At the ML-r²SCAN+U level, Cd₂Fe₁₀Na₆O₂₂Pb in No. 115 shows a hole mass of 1.7 m_e. At the ML-r²SCAN with HSE06 band edges level, the InGaAs₂(001)/ScB₂ interface (remark: this method failed a lab check) shows an electron barrier of -0.2 eV. According to ML-r²SCAN, Ag₂Au₃Sc₄Sn₃ in No. 164 has a bulk modulus of 97 GPa. At the ML-r²SCAN with hybrid band edges level, an InP channel with an a-Dy₀.₆Sm₀.₄O₁.₅ dielectric (remark: a learned potential made the glass; this method failed a lab check; 4f levels left out) shows an electron barrier of 2.2 eV. At the ML-r²SCAN level, a neutral vacancy on the Cr sublattice in Cr₆Re₇ in No. 166 (Cr-rich) shows a formation energy of 1.9 eV. According to ML-r²SCAN, ordered Sr₁.₅Ca₁.₅V₂O₈ in No. 19 has a mean lattice thermal conductivity with one isotope of each element at 300 K by the Boltzmann equation in r2SCAN of 1.3 W/(m K). According to ML-r²SCAN+U, Nb₂O₁₅ThV₄ in No. 11 has a bulk modulus of 141 GPa. According to ML-r²SCAN, Ta2Zn4Co5Ir3 in P3m1 has a bulk modulus of 206 GPa.